A fitted model's guesses for possibly hypothetical materials.

an ML model of a dielectric-dependent hybrid+SOC run on Sr0.5Pb0.5Zr0.5Sn0.5O3/PbHfO3 on LaScO3(001) (remark: this method failed a lab check) finished: CBM of PbHfO3 relative to Sr0.5Pb0.5Zr0.5Sn0.5O3 = -0.77 eV
an ML model of a dielectric-dependent hybrid+SOC run on KNbO3/SrZrO3 on NdGaO3(001) (remark: this method failed a lab check) finished: CBM of SrZrO3 relative to KNbO3 = 2.62 eV
an ML model of a dielectric-dependent hybrid+SOC run on KTaO3/PbSnO3 interface on LaYO3(001) (remark: this method failed a lab check) finished: CBM of PbSnO3 relative to KTaO3 = -0.17 eV
an ML model of a dielectric-dependent hybrid+SOC run on Sr0.5Pb0.5Sn0.75Ti0.25O3/BiAl0.25Sc0.75O3 interface on SrSnO3(001) (remark: this method failed a lab check) finished: CBM of BiAl0.25Sc0.75O3 relative to Sr0.5Pb0.5Sn0.75Ti0.25O3 = -0.43 eV
an ML model of a dielectric-dependent hybrid+SOC run on β-In0.5Ga1.5O3/β-Al0.75In0.5Ga0.75O3 on β-Al1.25Ga0.75O3(−201) (remark: this method failed a lab check) finished: CBM of β-Al0.75In0.5Ga0.75O3 relative to β-In0.5Ga1.5O3 = 0.37 eV
an ML model of a dielectric-dependent hybrid+SOC run on β-Al0.25In0.25Ga1.5O3/β-Al1.5In0.5O3 interface on β-AlGaO3(010) (remark: this method failed a lab check) finished: CBM of β-Al1.5In0.5O3 relative to β-Al0.25In0.25Ga1.5O3 = 0.82 eV
an ML model of a dielectric-dependent hybrid+SOC run on β-In0.5Ga1.5O3/β-Al0.25In0.5Ga1.25O3 interface on β-Al1.5In0.5O3(−201) (remark: this method failed a lab check) finished: CBM of β-Al0.25In0.5Ga1.25O3 relative to β-In0.5Ga1.5O3 = 0.14 eV
an ML model of a dielectric-dependent hybrid+SOC run on LaAl0.75Sc0.25O3/PbTiO3 interface on La0.5Y0.5ScO3(001) (remark: this method failed a lab check) finished: CBM of PbTiO3 relative to LaAl0.75Sc0.25O3 = -2.44 eV